Note: every value here is a machine-learned estimate of the named method's result; none was calculated or measured. Some random noise has been added.

The complex binding energy (sum of the two neutral formation energies minus that of the neutral pair) obtained with ML-predicted HSE06 for the nearest-neighbour pair of the Ru adatom and an extra S atom on the monolayer in monolayer WS2 is 3.23 eV.
At the ML-predicted r2SCAN level, the interfacial dopant segregation energy for the Mn_i defect at the interface of NiSi on Ge(110) (remark: an idealized interface) is about -2.18 eV.
If ML-predicted r2SCAN is used for interstitial Zn at the buried interface of PdGe-covered Si(001) (remark: an idealized interface), the resulting interfacial segregation energy is -2.4 eV.
Density functional theory with ML-predicted HSE06 puts the binding energy (neutral pair relative to its separate neutral parts, positive if bound) for β-Ga2O3 with an interstitial Cr atom sitting right next to the Ti-on-Ga substitution at 0.5 eV.
The table lists the ML-predicted HSE06 pairing energy (isolated neutral defects minus neutral pair, positive if bound) for a vacant Te site adjacent to a single Au atom replacing Cd in CdTe (F-43m) as about 1.5 eV.
Next is As at a site normally held by Si next to Mo at a site normally held by Si in Si (remark: all defects neutral), where ML-predicted HSE06 puts the binding energy at 1.92 eV.
The short answer is that the ML-predicted r2SCAN interfacial segregation energy (energy at the preferred interface site, taking the semiconductor interior as zero) for an interstitial Fe atom at the plane of contact between amorphous Ta0.9Nb0.1O2.5 and Si(001) (remark: an idealized interface; a learned potential made the glass) is 0.07 eV.
According to ML-predicted HSE06, the association energy (energy released on pairing, with all species neutral) for one Sc atom adsorbed on the sheet and substitutional H on the S site on neighbouring sites in monolayer WS2 equals 2.6 eV.
Applied to substitutional Bi on the Si site at the interface that SiGe(110) forms with Mn5Ge3 (Mn5Si3 type) (remark: an idealized interface), ML-predicted r2SCAN gives the segregation energy (energy change on moving the dopant from inside the semiconductor to its most stable interface site) as about -1.2 eV.
With exchange and correlation described by ML-predicted HSE06, the binding energy (energy released when two neutral defects form a neutral pair) for Ni on the In sublattice and S on the O sublattice side by side in bixbyite In2O3 is 1.0 eV.
We report the ML-predicted HSE06 binding energy (separated minus paired, all defects neutral) for the first-neighbour pair formed by substitutional O on the Ge site and the Be_Si substitutional defect in SiGe, ordered as zinc blende (the real alloy is random) as about 1.56 eV.
The entry for Zr at an interstitial site at the interface between PdSn and Si(111) (remark: an idealized interface) records the ML-predicted r2SCAN best-site segregation energy (interface minus semiconductor interior) as about -3.24 eV.
In this work, the defect-pair binding energy for the nearest-neighbour pair of substitutional Ca on the Si site and Se substituting for O in zircon, ZrSiO4 (remark: all defects neutral) at the ML-predicted HSE06 level is about 3.61 eV.
